Neural-network predictions:

- orthorhombic aluminium oxide (Pna2$_1$), nickel substituting for aluminum ($\mathrm{Ni_{Al}}$): ML-HSE (remark: further charges may be stable) transition level above valence band (+1/0) 0.82 eV
- rhombohedral CuRhO$_2$ (R-3m), hydrogen in an interstitial position ($\mathrm{H_{i}}$): ML-DD-RSH-CAM (remark: further charges may be stable) transition level above valence band (+1/0) 0.69 eV
- tetragonal Nd$_{10}$S$_{19}$ (P4$_2$/n), bromine substituting for sulfur ($\mathrm{Br_{S}}$): ML-HSE (remark: further charges may be stable; 4f levels left out) transition level above valence band (+1/0) 1.19 eV
- rhombohedral CaZn(CO$_3$)$_2$ (R-3), interstitial zinc ($\mathrm{Zn_{i}}$): ML-r²SCAN with HSE06 band edges (remark: further charges may be stable) transition level above valence band (+1/0) 3.99 eV
- tetragonal Ba$_4$SrO$_5$ (I4/m), fluorine substituting for oxygen ($\mathrm{F_{O}}$): ML-HSE (remark: further charges may be stable) transition level above valence band (+1/0) 3.52 eV
- monoclinic Sr$_4$Ta$_2$Se$_3$O$_6$ (P2$_1$), tantalum antisite on the strontium site ($\mathrm{Ta_{Sr}}$): ML-HSE (remark: further charges may be stable) transition level above valence band (+1/0) 2.54 eV
- hexagonal SrGeSO$_6$ (P-6c2), interstitial sulfur ($\mathrm{S_{i}}$): ML-HSE (remark: further charges may be stable) transition level above valence band (+1/0) 3.18 eV
- SiGe2O6 (C2/c), Al on Si's site: ML-r²SCAN with HSE06 band edges (remark: further charges may be stable) transition level above valence band (+1/0) 0.84 eV
- rhombohedral La$_6$MoO$_{12}$ (R-3), calcium substituting for lanthanum ($\mathrm{Ca_{La}}$): ML-r²SCAN with HSE06 band edges (remark: further charges may be stable) transition level above valence band (+1/0) 0.95 eV
- trigonal KSn$_2$SbSe$_6$ (P-31m), fluorine substituting for selenium ($\mathrm{F_{Se}}$): ML-HSE (remark: further charges may be stable) transition level above valence band (+1/0) 1.16 eV
- Na2BeSiSe4 (Pc), La on Be's site: ML-DD-RSH-CAM (remark: further charges may be stable) transition level above valence band (+1/0) 3.22 eV
- Bi2Si3O9 (P63/m), V on Bi's site: ML-r²SCAN with HSE06 band edges (remark: further charges may be stable) transition level above valence band (+1/0) 1.93 eV
- tetragonal ZnAl$_2$SiAs$_4$ (I-42m), aluminum antisite on the zinc site ($\mathrm{Al_{Zn}}$): ML-r²SCAN with HSE06 band edges (remark: further charges may be stable) transition level above valence band (+1/0) 1.94 eV
- orthorhombic BaRbScS$_3$ (Cmcm), vacancy on the sulfur sublattice ($\mathrm{V_{S}}$): ML-DD-RSH-CAM (remark: further charges may be stable) transition level above valence band (+1/0) 3.29 eV
- Al2(CO2)3 (R-3c), O vacancy: ML-r²SCAN with HSE06 band edges (remark: further charges may be stable) transition level above valence band (+1/0) 2.38 eV
- CsAs2S3 (Pnma), P on S's site: ML-HSE (remark: further charges may be stable) transition level above valence band (+1/0) 0.93 eV
- orthorhombic MgZn$_2$O$_3$ (Imm2), hydrogen in an interstitial position ($\mathrm{H_{i}}$): ML-r²SCAN with HSE06 band edges (remark: further charges may be stable) transition level above valence band (+1/0) 3.17 eV
- stannite Cu$_2$CdGeTe$_4$, bismuth substituting for germanium ($\mathrm{Bi_{Ge}}$): ML-HSE (remark: further charges may be stable) transition level above valence band (+1/0) 0.38 eV
- orthorhombic cadmium silicon diphosphide (Pna2$_1$), silicon antisite on the cadmium site ($\mathrm{Si_{Cd}}$): ML-HSE (remark: further charges may be stable) transition level above valence band (+1/0) 1.38 eV
- hexagonal mercuric sulfide (P6$_3$mc), chromium substituting for mercury ($\mathrm{Cr_{Hg}}$): ML-r²SCAN+rVV10 with HSE06 band edges (remark: further charges may be stable) transition level above valence band (+1/0) 0.32 eV
- orthorhombic RbAgSe$_4$ (P2$_1$2$_1$2$_1$), fluorine substituting for selenium ($\mathrm{F_{Se}}$): ML-r²SCAN+rVV10 with HSE06 band edges (remark: further charges may be stable) transition level above valence band (+1/0) 0.46 eV
- MgIn2SnAs4 (I-42m), Zr on In's site: ML-DD-RSH-CAM (remark: further charges may be stable) transition level above valence band (+1/0) 1.00 eV
- monoclinic V$_3$Bi$_4$AsSe$_{16}$ (P2), vanadium antisite on the bismuth site: ML-DD-RSH-CAM (remark: further charges may be stable) transition level above valence band (+1/0) 0.25 eV
- tetragonal Na$_3$BeCdCu$_3$Si$_2$Sb$_6$ (I-4m2), aluminum substituting for beryllium ($\mathrm{Al_{Be}}$): ML-DD-RSH-CAM (remark: further charges may be stable) transition level above valence band (+1/0) 0.58 eV